Surrogate-model predictions

surrogate r2SCAN+rVV10 run on trigonal TiTe₂(0001) covered by bcc Nb(100) finished: work of separation = 2.1 J/m2
surrogate r2SCAN+rVV10 run on Ruddlesden-Popper Ca₃Ti₂O₇(110) covered by rhombohedral MgPdF₆(011̄2) finished: work of separation = 1.2 J/m2
surrogate r2SCAN+rVV10 run on tetragonal Bi₂O₂Se(103) covered by cubic LaPt₂(110) (remark: this method failed a lab check: work of separation) finished: work of separation = 1.9 J/m2
surrogate r2SCAN+rVV10 run on P-3m1 SiTe2(0001) on Pmmn Cu3Sn(001) finished: work of separation = 0.8 J/m2
surrogate r2SCAN+rVV10 run on rhombohedral NaLuS₂(101̄4) covered by tetragonal YSi₂(001) (remark: this method failed a lab check: work of separation) finished: work of separation = 0.8 J/m2
surrogate r2SCAN+rVV10 run on orthorhombic Rb₂Se₃(110) covered by cubic Si(111) finished: work of separation = 0.8 J/m2
surrogate r2SCAN+rVV10 run on bcc Mo(111) covered by cubic ZrMo₂(111) finished: work of separation = 5.1 J/m2
surrogate r2SCAN+rVV10 run on rhombohedral KErS₂(0001) covered by cubic SrCl₂(110) finished: work of separation = 0.4 J/m2
surrogate r2SCAN+rVV10 run on antifluorite Rh₂P(111) covered by tetragonal PdHg(110) finished: work of separation = 2.2 J/m2
surrogate r2SCAN+rVV10 run on monoclinic Ni₃Sn₄(100) covered by orthorhombic Fe₃Al₂Si₄(001) finished: work of separation = 3 J/m2
surrogate r2SCAN+rVV10 run on kesterite Cu₂ZnSnS₄(001) covered by chalcopyrite CaGeN₂(001) finished: work of separation = 1.5 J/m2
surrogate r2SCAN+rVV10 run on monoclinic V₂O₅(001) covered by tetragonal BaO₂(110) finished: work of separation = 0.6 J/m2
surrogate r2SCAN+rVV10 run on monoclinic ZrSe₃(001) covered by tetragonal MgF₂(100) finished: work of separation = 0.2 J/m2
surrogate r2SCAN+rVV10 run on hexagonal WN(101̄0) covered by orthorhombic BaPd(111) finished: work of separation = 1.6 J/m2
surrogate r2SCAN+rVV10 run on Pnma MoGe2(101) on P42/nmc HfO2(100) (remark: this method failed a lab check: work of separation) finished: work of separation = 1.5 J/m2
surrogate r2SCAN+rVV10 run on orthorhombic SrZnO₂(101) covered by tetragonal Fe₂B(101) (remark: this method failed a lab check: work of separation) finished: work of separation = 1.3 J/m2